compound; symmetry; case; theory; remark; formation energy with Fermi level at valence band top (charge -1) [eV]
Pb2(SO4)F2; C2/c; interstitial H, in the growth that favours it most; ML-r2SCAN with HSE06 band edges; further charges may be stable; 5.17
Ag₂Al₂O₃Se; P222₁, #17; F_{Se} center, in the growth regime where the defect forms most readily; ML-r2SCAN+rVV10 with HSE06 band edges; further charges may be stable; 3.68
YF₃ (yttrium fluoride); P6₃/m, #176; S_{F} center, in the growth regime where the defect forms most readily; ML-r2SCAN with HSE06 band edges; further charges may be stable; 8.04
ScTe₂; Pa3̄, #205; N_{Te} center, in the growth regime where the defect forms most readily; ML-r2SCAN+rVV10 with HSE06 band edges; further charges may be stable; 2.97
Sn2CdGeSe4; Pmn21; Cd on Sn's site, in the growth that favours it most; ML-r2SCAN with HSE06 band edges; further charges may be stable; 1.21
Zr₃SiO₈; I4̄2m, #121; Oᵢ center, in the growth regime where the defect forms most readily; ML-r2SCAN with HSE06 band edges; further charges may be stable; 6.09
CdMoTeO₆ (cadmium telluromolybdate); P4̄2₁m, #113; S_{O} center, in the growth regime where the defect forms most readily; ML-r2SCAN+rVV10 with HSE06 band edges; further charges may be stable; 5.72
BeZnP₈; P2₁/c, #14; Si_{P} center, in the growth regime where the defect forms most readily; ML-r2SCAN with HSE06 band edges; further charges may be stable; 1.60
SiP (silicon phosphide); Cmc2₁, #36; C_{P} center, in the growth regime where the defect forms most readily; ML-r2SCAN+rVV10 with HSE06 band edges; further charges may be stable; 2.77
Ag₂CdSnS₄; I4̄, #82; Cd_{Ag} center, in the growth regime where the defect forms most readily; ML-r2SCAN with HSE06 band edges; further charges may be stable; 3.00
GdScWO₅; Pnma, #62; Oᵢ center, in the growth regime where the defect forms most readily; ML-r2SCAN with HSE06 band edges; further charges may be stable; 3.00
Ga₄SbAs₃; P4̄3m, #215; Sn_{Sb} center, in the growth regime where the defect forms most readily; ML-r2SCAN+rVV10 with HSE06 band edges; further charges may be stable; 0.71